tetragonal Ga3 La2 Rh4 Ti1 (P-4m2) by ML-r²SCAN => daylight through a 10 nm film 22.7 %
tetragonal Au5 Bi4 Cu1 (I4) by ML-r²SCAN => daylight through a 10 nm film 19.4 %
orthorhombic Ag3 Ba1 Ca1 Pd10 Ti3 (Pmmm) by ML-r²SCAN => daylight through a 10 nm film 20.2 %
monoclinic Al9 Ca1 Fe1 Ga1 (P2/m) by ML-r²SCAN => daylight through a 10 nm film 11.2 %
cubic Cu1 Zn2 Zr1 (F-43m) by ML-r²SCAN => daylight through a 10 nm film 29.6 %
orthorhombic Ce1 Ru1 Zn2 (Pmmn) by ML-r²SCAN => daylight through a 10 nm film 20.7 %
tetragonal Cu2 Ni3 O8 Po3 Sn4 (P4/nmm) by ML-r2SCAN+rVV10 => daylight through a 10 nm film 48.2 %
tetragonal La2 Li3 Pt4 Y1 (P-42m) by ML-r²SCAN => daylight through a 10 nm film 37.8 %